# Approximate values from a learned model for known or invented materials

With ML-r2SCAN+rVV10, we obtain for CdCl₉Cs₃Mg₂ (P-1) an electron effective mass of 0.5 m₀. Calculations on CuMnSi3O9 (P-6c2) with ML-r2SCAN meta-GGA yield an electron effective mass of 13 m₀. With ML-r2SCAN meta-GGA, we obtain for CaLaGa3O7 (Cmm2) an electron effective mass of 0.4 m₀. With ML-r2SCAN+U, we obtain for B₂MgO₆Zn₂ (R3) an electron effective mass of 0.5 m₀. Calculations on AsNa (P2₁/c) with ML-r2SCAN meta-GGA yield an electron effective mass of 0.4 m₀. Calculations on HfO₁₂RbV₃Zr (R-3c) with ML-r2SCAN, without spin-orbit coupling, over all directions yield an electron effective mass of 1.6 m₀. With ML-r2SCAN+rVV10, we obtain for Se₆SnSr₄ (R-3c) an electron effective mass of 0.4 m₀. With ML-r2SCAN+rVV10, we obtain for As₂Br₆Cl₃Rb₃ (P-3m1) an electron effective mass of 0.4 m₀. With ML-r2SCAN+rVV10, we obtain for AgBr₄Cl₈Cs₈HPb₂ (Pc) an electron effective mass of 1.3 m₀. With ML-r2SCAN+rVV10, we obtain for RbRuH2Cl8 (P-1) an electron effective mass of 12 m₀. With ML-r2SCAN+rVV10, we obtain for Br₆Na₂Pt (R-3) an electron effective mass of 2.3 m₀. Calculations on O₆Pb₂TcZr (R3) with ML-r2SCAN+U+rVV10 yield an electron effective mass of 1.7 m₀. With ML-r2SCAN+U, we obtain for As₂CsKMnO₆ (P2₁) an electron effective mass of 1.2 m₀. With ML-r2SCAN+rVV10, we obtain for GeHg₂Te₄ (I-4) an electron effective mass of 0.11 m₀. With ML-r2SCAN+U, we obtain for F₆InSnV (P1) an electron effective mass of 27 m₀. With ML-r2SCAN+rVV10, we obtain for BrMnS₂Sb (C2/m) an electron effective mass of 0.5 m₀. With ML-r2SCAN meta-GGA, we obtain for BaHgO₇P₂ (P-1) an electron effective mass of 0.7 m₀. Calculations on Br₆MoRb₂Sc (Fm-3m) with ML-r2SCAN+U+rVV10 yield an electron effective mass of 1.9 m₀. Calculations on CsCu₁₁O₆S₃Sc₂ (P2/m) with ML-r2SCAN meta-GGA yield an electron effective mass of 0.7 m₀. Calculations on Cl₂H₂₆N₂O₈Te₃₆ (P-1) with ML-r2SCAN+rVV10 yield an electron effective mass of 1.0 m₀. Calculations on Bi₃F₁₈In₃Ir₂O₆ (Pbcm) with ML-r2SCAN+rVV10 yield an electron effective mass of 10 m₀. Calculations on RbGeH2 (P1) with ML-r2SCAN meta-GGA yield an electron effective mass of 0.6 m₀. Calculations on Br₄C₃Ca₂N₆O₅ (P4/nmm) with ML-r2SCAN+rVV10 yield an electron effective mass of 6 m₀. Calculations on AgO₄ScSr₂ (P4/mmm) with ML-r2SCAN meta-GGA yield an electron effective mass of 0.8 m₀. Calculations on LiNiO₄V (P4₁22) with ML-r2SCAN+rVV10 yield an electron effective mass of 6 m₀. With ML-r2SCAN+rVV10, we obtain for Cl₁₂InLiPaPbTh (P-31c) an electron effective mass of 39 m₀. With ML-r2SCAN+rVV10, we obtain for C₁₀H₁₄N₂O₈P₂Zn₂ (P2₁/c) an electron effective mass of 11 m₀. With ML-r2SCAN+rVV10, we obtain for C₁₃H₉Br₃O₂ (P2₁) an electron effective mass of 6 m₀. With ML-r2SCAN+rVV10, we obtain for C₂₂H₃₀N₁₂O₈Zn (P-1) an electron effective mass of 11 m₀. With ML-r2SCAN+rVV10, we obtain for AlBCdS₄ (P2₁/c) an electron effective mass of 0.6 m₀. With ML-r2SCAN+rVV10, we obtain for Br₉CaCd₂Rb₃ (P-3m1) an electron effective mass of 0.3 m₀. With ML-r2SCAN+rVV10, we obtain for Br₂Cl₄Rb₂Ru (I4/mmm) an electron effective mass of 9 m₀.